# Approximate values from a learned model for real and hypothetical materials

## ZnNiTa4O12 in Cmmm, (100) surface
ML-r2SCAN results
ionization potential (IP): 7.35 eV

## orthorhombic Bi3AlZn2Se8 in Pca2_1
ML-r2SCAN results
remark: without LO-TO splitting
ω_max(Γ): 382 cm^-1

## monoclinic CoYLa10Ge2 in Cm
ML-r2SCAN results
shear modulus: 15.4 GPa

## (0001)-oriented rhombohedral InTi2C surface in R3m
ML-r2SCAN results
E_vac − EF: 4.43 eV

## MnSc2S4 in Fd-3m, at 300 K
ML-r2SCAN results
monoisotopic lattice thermal conductivity: 9.3 W/(m K)

## hexagonal Ga3CoY3Ge2 in P-62m
ML-r2SCAN results
formation energy: -0.74 eV per atom

## monoclinic ZnMg2S3 in Cc, S-site N (NS)
ML-HSE06 results
remark: further charges may be stable
(0/+1) level relative to the valence band maximum: 0.49 eV

## orthorhombic NbAg3Se2S2 in Cmm2, Nb-site W (WNb)
ML-r2SCAN+rVV10 with HSE06 band edges results
remark: further charges may be stable
(−1/0) level relative to the valence band maximum: 2.12 eV